# Neural-network predictions for possibly hypothetical materials (not first-principles results)

Compound & Space group & Method & Maximum plasma frequency [eV] \\
\hline
LaZn5 & No. 191 & ML-r2SCAN meta-GGA & 4.95 \\
TiV3CrSn2S12 & No. 160 & ML-r2SCAN meta-GGA & 0.89 \\
TiAl12Zn3Fe4Co12 & No. 82 & ML-r2SCAN meta-GGA & 2.52 \\
InFe4Zn8 & No. 139 & ML-r2SCAN meta-GGA & 3.82 \\
Mg3Ti8Zn3CoNi & No. 156 & ML-r2SCAN meta-GGA & 1.98 \\
MgPd4Al3 & R-3m & ML-r2SCAN meta-GGA & 7.55 \\
SrMgAu2Ga & I-4m2 & ML-r2SCAN meta-GGA & 5.85 \\
SrCoFeSnP & No. 129 & ML-r2SCAN meta-GGA & 2.94 \\
La3Au3In8 & No. 71 & ML-r2SCAN meta-GGA & 2.97 \\
Sc4Gd11O22 & No. 12 & ML-r2SCAN meta-GGA & 1.63 \\
Mn4Co2Sb3C & Pmma & ML-r2SCAN meta-GGA & 2.82 \\
Mn3Ga2Ge2 & No. 12 & ML-r2SCAN meta-GGA & 3.44 \\
BaSr2Al2Bi4 & C2/m & ML-r²SCAN+rVV10 & 2.29 \\
Sc5Te8 & No. 12 & ML-r²SCAN+rVV10 & 2.39 \\
Ca3Al12Ga12Pt10 & No. 99 & ML-r2SCAN meta-GGA & 5.86 \\
YAlB14 & Imma & ML-r2SCAN meta-GGA & 3.42 \\
HfBa2TiO & No. 123 & ML-r2SCAN meta-GGA & 2.22 \\
La14ZrMg & P4/mmm & ML-r2SCAN meta-GGA & 2.63 \\
La4SnP2S & Imma & ML-r²SCAN+rVV10 & 1.94 \\
Ta6Co5Pd & No. 71 & ML-r2SCAN meta-GGA & 4.13 \\
Ag4Ga5Al2 & No. 10 & ML-r2SCAN meta-GGA & 6.84 \\
BaNi3As2 & No. 2 & ML-r2SCAN meta-GGA & 3.11 \\
La3Zr24ScGa6Co6 & No. 71 & ML-r2SCAN meta-GGA & 2.64 \\
CuIrAl & No. 194 & ML-r2SCAN meta-GGA & 6.36 \\
Zr2Fe3Ir & No. 166 & ML-r2SCAN meta-GGA & 3.64 \\
La5Os2Ge5 & C2/m & ML-r2SCAN meta-GGA & 2.52 \\
CaCu4Pd4Pt7 & I-4 & ML-r2SCAN meta-GGA & 3.32 \\
Y2Hf5GeAs7 & P4/nmm & ML-r2SCAN meta-GGA & 5.12 \\
Zr5TiAu6 & No. 65 & ML-r2SCAN meta-GGA & 4.99 \\
La4Sb2S & No. 122 & ML-r²SCAN+rVV10 & 2.05 \\
Na3HfV2Se6 & No. 12 & ML-r2SCAN meta-GGA & 0.79 \\
LaNiPd2 & Pmmn & ML-r2SCAN meta-GGA & 3.48 \\